1. BeTe(110) on a CsICl2(01-12) substrate, lattice match 2: ML-r2SCAN+rVV10 with HSE06 band edges valence offset (film less substrate) 1.6 eV
2. F6FePd2 (P-31m, #162), absolute temperature 300 K: ML-r2SCAN+U isotopically pure lattice thermal conductivity 6 W/(m K)
3. InRb6S4 (P63mc, #186): ML-r2SCAN+rVV10 plasma frequency 0.9 eV
4. AuCoGa13In2Mg3 (Pmmm, #47): ML-r²SCAN estimated band gap 0.0 eV
5. C7H7IOS (P212121, #19): ML-r2SCAN+rVV10 electron effective mass 5 m_e
6. GaAs1−xPx (x = 0.875)/AlAs1−xPx (x = 0.1875), pseudomorphic on GaAs(001): ML-HSE06 with spin–orbit coupling (remark: this method failed a lab check) electron barrier from the first layer into the second -0.1 eV
7. W (Im-3m), dilute Sn solute: ML-r²SCAN heat of solution from its element 1.8 eV
8. GeIr6Li4Zr6 (P63/mmc, #194): ML-r²SCAN shear modulus 55 GPa